Machine-learning estimates, not calculations

## HfO2 in Pca21, As on Hf's site next to As on Hf's site
ML-estimated HSE06 hybrid DFT results
remark: shallow levels aren't counted
transition level above valence band (+2/0): 3.19 eV

## c-BN, manganese at the boron position paired with hafnium at the boron position
ML-predicted HSE06 hybrid DFT results
binding energy (positive if they attract) (Fermi level at mid-gap): 1.13 eV

## monoclinic Ga2O3, nickel at an interstitial site paired with tin at the gallium position
ML-HSE06 hybrid DFT results
binding energy (positive if they attract) (between neutral defects): 0.08 eV

## 4H-SiC in P63mc, B on C's site next to Ga on C's site
ML-HSE06 hybrid DFT results
remark: shallow levels aren't counted
transition level above valence band (-1/-2): 2.07 eV

## alpha-Al2O3 in R-3c, tantalum at the aluminum position paired with niobium at the aluminum position
ML-HSE06 hybrid DFT results
remark: shallow levels aren't counted
transition level above valence band (-1/-2): 7.32 eV

## Ge, substitutional yttrium dopant paired with a substitutional tellurium dopant
surrogate HSE06 hybrid DFT results
binding energy (positive if they attract) (Te_Ge(+2) + Y_Ge(-1) → Te_Ge–Y_Ge(+1)): 0.98 eV

## alpha-quartz GeO2 in P3121, P on Ge's site next to interstitial Na
ML-estimated HSE06 hybrid DFT results
remark: shallow levels aren't counted
transition level above valence band (+2/0): 3.78 eV